A machine-learned model estimated all of the following values to approximate the stated functional; they are not calculations or measurements. Some random noise has been added.

The short answer is that the ML-predicted HSE06 pair binding strength (energy by which the neutral pair lies below its separate neutral constituents) for a pair of adjacent defects in CaF2 comprising an empty F lattice site and Br substituting for F is about 0.3 eV.
Estimated pair binding energy (energy of the isolated neutral defects minus that of the neutral pair) for the Pt_Zn substitutional defect in the first coordination shell of one Cu atom in an interstitial position in wurtzite ZnO (ML-predicted HSE06): 2.5 eV.
The predicted association energy (energy released on pairing, with all species neutral) for an extra W atom on the monolayer adjacent to the Zr_W substitutional defect in monolayer WS2, using ML-predicted HSE06, is about 1.69 eV.
Modelling Sb occupying one Te site and In occupying one Te site side by side in monolayer MoTe2 with ML-predicted HSE06, one finds that the neutral-state binding energy is 0.7 eV.
The entry for a single Cu adatom and H occupying one Mo site on neighbouring sites in monolayer MoTe2 records the ML-predicted HSE06 pair stabilization energy (energy saved by combining two neutral defects into a neutral complex) as 2.36 eV.
Density functional theory with ML-predicted HSE06 puts the binding energy for Pd at an interstitial site and substitutional Zr on the Zn site on neighbouring sites in zinc-blende ZnS (remark: all defects neutral) at 1.8 eV.
With ML-predicted HSE06, the binding energy (neutral pair relative to its separate neutral parts, positive if bound) for a defect pair in zinc-blende CdTe with a single Ti interstitial next to a single Al interstitial is 1.3 eV.
For a system consisting of a pair of adjacent defects in monolayer MoS2 comprising Ti on the Mo sublattice and the Na adatom, the ML-predicted HSE06 neutral-state binding energy is 1.8 eV.
We consider an interstitial Mo atom and S at a site normally held by Se side by side in zinc-blende ZnSe, for which the ML-predicted HSE06 neutral complex binding energy is 0.2 eV.
Here the pair dissociation energy (energy needed to split the neutral pair into isolated neutral defects) for the Pd_Ca substitutional defect directly beside an empty F lattice site in CaF2 (Fm-3m) is given by ML-predicted HSE06 as about 0.75 eV.
Estimated pair binding energy for SrTiO3 (I4/mcm) with a single Co atom replacing Sr sitting right next to a single Zn interstitial (remark: all defects neutral) (ML-predicted HSE06): 3.7 eV.
For an interstitial B atom directly beside Mo at an interstitial site in 3C-SiC, ML-predicted HSE06 gives the complex binding energy (sum of the two neutral formation energies minus that of the neutral pair) as 2.0 eV.
